Estimates, from a fitted model

Columns: ML-estimated thermal conductivity [W m⁻¹ K⁻¹]; ML-estimated ΔH_f [eV/atom]; ML-estimated modulus of rigidity [GPa]; ML-estimated point of fusion [K]
CeBiTe2O is 0.71, -1.6, 22.3, 1371
Ag2TeS1.8Se1.2 is 0.421, -0.10, 9.8, 707
NbAg3Se0.2S3.8 is 0.79, -0.52, 12.1, 1140
LiAgSe is 1.02, -0.73, 20.2, 1182
KEr3BrCl9 is 0.88, -2.5, 10.3, 942
BaBiPbO3F is 1.00, -2.1, 19.8, 1157
CaMo2C2N2O8 is 2.63, -1.7, 20.3, 1018
CsAlSe2 is 1.04, -1.4, 7.0, 1139